Neural-network predictions (not calculations).

When a dilute Ni solute in Hf (P63/mmc) is calculated with ML-r2SCAN, the heat of solution from its element is 0.7 eV. When amorphous yttrium zirconium aluminum hafnium oxide (Y0.37Zr0.34Al0.2Hf0.09O1.715) is calculated with ML-r2SCAN+rVV10 (remark: a learned potential made the glass), the Young's modulus is 131 GPa.